orthorhombic Li2NiBr4 (Cmmm) by ML-r2SCAN+U → hole density of states mass 3.4 m_e
monoclinic Zr3H5N13O2 (C2/c) by ML-r2SCAN+rVV10 → hole density of states mass 5 m_e
triclinic ZnAl2Te3O (P1) by ML-r2SCAN+rVV10 → hole density of states mass 1.3 m_e
Cs2UO2(As2O7) (Pmmn) by ML-DFT-r2SCAN → hole density of states mass 10 m_e
monoclinic NaSi2BO6 (P2_1) by ML-DFT-r2SCAN → hole density of states mass 12 m_e
monoclinic KInTeS (Cc) by ML-r2SCAN+rVV10 → hole density of states mass 1.3 m_e
trigonal Rb2MnF8 (P-3m1) by ML-r2SCAN+U → hole density of states mass 15 m_e
cubic Na6GeBr8 (Fm-3m) by ML-r2SCAN+rVV10 → hole density of states mass 9 m_e
tetragonal K2CeYF8 (I-4) by ML-r2SCAN+U → hole density of states mass 32 m_e
CaTa2V2F14 (I4/mmm) by ML-DFT-r2SCAN → hole density of states mass 13 m_e
orthorhombic Ni3La2Cr2Ti3O15 (Cmmm) by ML-r2SCAN+U → hole density of states mass 6 m_e
C24H22N4O6 (P-1) by ML-r2SCAN+rVV10 → hole density of states mass 9 m_e
C16H13BF2O3 (P-1) by ML-r2SCAN+rVV10 → hole density of states mass 8 m_e
triclinic RbLi4NbO5 (P-1) by ML-DFT-r2SCAN → hole density of states mass 7 m_e
Ba2ClBr3 (C2/m) by ML-r2SCAN+rVV10 → hole density of states mass 5 m_e
triclinic Fe3Si4O12 (P1) by ML-r2SCAN+U → hole density of states mass 18 m_e
triclinic Sr3TiP3O9N (P1) by ML-r2SCAN+U → hole density of states mass 9 m_e
orthorhombic Ba2In2Si2O9 (Pna2_1) by ML-DFT-r2SCAN → hole density of states mass 11 m_e
orthorhombic Al2Po2S (Aea2) by ML-r2SCAN+rVV10 → hole density of states mass 1.2 m_e
AlS2BrCl (P-1) by ML-r2SCAN+rVV10 → hole density of states mass 5 m_e
rhombohedral K2HI (R-3m) by ML-r2SCAN+rVV10 → hole density of states mass 12 m_e
Al2Sn4GeBi2SeS11 (P21/m) by ML-r2SCAN+rVV10 → hole density of states mass 1.2 m_e
tetragonal Rb5AgO2Se (P4/mmm) by ML-r2SCAN+rVV10 → hole density of states mass 7 m_e
Pb2In2Si2O9 (Pna21) by ML-DFT-r2SCAN → hole density of states mass 7 m_e